Neural-network predictions for real and hypothetical materials (not calculations):

Ag3SiF9 (Cc) was studied in ML-DFT (r2SCAN), where its mean electron mass equals 11.8 electron masses. RhCaF6 (#149) was studied in ML-DFT (r2SCAN), where its mean electron mass equals 22.7 electron masses. Within ML-r2SCAN+rVV10, Cs5SnSbP2 (Pnma) is found to have a mean electron mass of 0.91 electron masses. Within ML-r2SCAN+rVV10, Lu2CAt2 (#164) is found to have a mean electron mass of 0.42 electron masses. Within ML-r2SCAN+rVV10, PdRbTlBr4 (#146) is found to have a mean electron mass of 1.70 electron masses. Within ML-r2SCAN+rVV10, HgCu2Zr18K9Cl45 (#8) is found to have a mean electron mass of 10.0 electron masses. Within ML-DFT (r2SCAN), ZnRb2F4 (#14) is found to have a mean electron mass of 0.55 electron masses. As2SeS2 (Pnma) (carriers: electrons) was studied in ML-HSE06 with spin-orbit coupling where it matters, over all directions, where its mean electron mass equals 0.33 electron masses. Li4SnGeN4 (P21/m) was studied in ML-DFT (r2SCAN), where its mean electron mass equals 0.32 electron masses. Co4TlRb9Cl18 (#18) was studied in ML-r2SCAN+U+rVV10, where its mean electron mass equals 41 electron masses. Ag3RbTe2 (#12) was studied in ML-DFT (r2SCAN), where its mean electron mass equals 0.168 electron masses. Within ML-DFT (r2SCAN), CrCaPoO6 (#163) is found to have a mean electron mass of 5.6 electron masses. Within ML-r2SCAN+U, Cu2V6UNa2O19 (#152) is found to have a mean electron mass of 9.4 electron masses. Within ML-DFT (r2SCAN), Hg3ZnSe2S2 (#156) is found to have a mean electron mass of 0.055 electron masses. Within ML-HSE06 with spin-orbit coupling where it matters, over all directions, Cd4OTe3 (#121) is found to have a mean electron mass of 0.099 electron masses. CeTlK2Br6 (#156) was studied in ML-r2SCAN+U+rVV10, where its mean electron mass equals 48 electron masses. CeRb2I3ClF2 (#12) was studied in ML-r2SCAN+rVV10, where its mean electron mass equals 39 electron masses. AgRb3Br4 (#31) was studied in ML-DFT (r2SCAN), where its mean electron mass equals 0.42 electron masses. Within ML-r2SCAN+U, InPdO(PO4) (Pnma) is found to have a mean electron mass of 1.91 electron masses. NbGaSr2O6 (#12) was studied in ML-DFT (r2SCAN), where its mean electron mass equals 1.65 electron masses. MgCd2TeSe2 (Cmc21) was studied in ML-r2SCAN+rVV10, where its mean electron mass equals 0.155 electron masses. GaCoTlF6 (#15) was studied in ML-r2SCAN+U, where its mean electron mass equals 6.8 electron masses. Within ML-r2SCAN+rVV10, P12H8IN3 (#2) is found to have a mean electron mass of 2.72 electron masses. NbCsS5 (#14) was studied in ML-DFT (r2SCAN), where its mean electron mass equals 3.4 electron masses.